Estimates for ideal, clean interfaces

- hexagonal HfB$_2$(10$\bar{1}$1) on a cubic TiW(100) [bcc (100)] substrate: estimated r²SCAN+rVV10 work of separation W$_{sep}$ 4.25 J/m²
- Cmmm BiTi8O7(010) on Cmc21 MoP2(010): estimated r²SCAN+rVV10 work of separation W$_{sep}$ 1.66 J/m²
- cubic YRh$_2$(100) on a hexagonal Nb$_5$N$_6$(10$\bar{1}$0) substrate: estimated r²SCAN+rVV10 work of separation W$_{sep}$ 3.86 J/m²
- hexagonal MgB$_2$(10$\bar{1}$1) on a hexagonal Al$_5$C$_3$N(0001) substrate: estimated r²SCAN+rVV10 (remark: this method failed a lab check: work of separation) work of separation W$_{sep}$ 1.54 J/m²
- trigonal AgScSe$_2$(10$\bar{1}$0) on a hexagonal MoSe$_2$(0001) substrate: estimated r²SCAN+rVV10 work of separation W$_{sep}$ 0.25 J/m²
- cubic Ti$_2$C(100) on an orthorhombic Cu$_2$SnTe$_3$(010) substrate: estimated r²SCAN+rVV10 work of separation W$_{sep}$ 2.13 J/m²
- cubic CaS(100) on a hexagonal CdS(10$\bar{1}$0) substrate: estimated r²SCAN+rVV10 work of separation W$_{sep}$ 0.55 J/m²
- cubic LaNi$_2$(111) on a monoclinic In$_2$Ge$_2$O$_7$(010) substrate: estimated r²SCAN+rVV10 (remark: this method failed a lab check: work of separation) work of separation W$_{sep}$ 2.71 J/m²